a-HfSiO4 covered by Mo3Ba was studied in ML-DFT-r2SCAN (remark: a learned potential made the glass), where its unrelaxed W_ad equals 1.95 J/m2.

a-ZrO2 covered by ScW was studied in ML-DFT-r2SCAN (remark: a learned potential made the glass), where its unrelaxed W_ad equals 4.34 J/m2.

largely disordered PbTa on amorphous SiO2 was studied in ML-DFT-r2SCAN (remark: a learned potential made the glass), where its unrelaxed W_ad equals 0.22 J/m2.

Within ML-DFT-r2SCAN, a-HfO2 covered by crystalline ScMoN2, with 4.5 interfacial O atoms per nm² (remark: a learned potential made the glass) is found to have an unrelaxed W_ad of 4.50 J/m2.

Within ML-DFT-r2SCAN, a-SiO2 covered by BaAl (remark: a learned potential made the glass) is found to have an unrelaxed W_ad of 2.21 J/m2.

Within ML-DFT-r2SCAN, a-HfSiO4 covered by crystalline Hf3NbC4, with 2 interfacial O atoms per nm² (remark: a learned potential made the glass) is found to have an unrelaxed W_ad of 2.26 J/m2.

Within ML-DFT-r2SCAN, a-HfO2 covered by crystalline Zr3TiN4 (remark: a learned potential made the glass) is found to have an unrelaxed W_ad of 2.15 J/m2.

Within ML-DFT-r2SCAN, a-ZrO2 covered by largely disordered Mo3La (remark: a learned potential made the glass) is found to have an unrelaxed W_ad of 3.79 J/m2.